1. Sn₃AlSc₅ (P6₃/mcm): ML-r²SCAN estimated band-gap energy 0.00 eV
2. Li₇O₃ (P2₁/c): ML-r²SCAN estimated band-gap energy 0.20 eV
3. ScZrPd (Cmcm): ML-r²SCAN estimated band-gap energy 0.00 eV
4. InAu₄Pd₄ (R3̄): ML-r²SCAN estimated band-gap energy 0.00 eV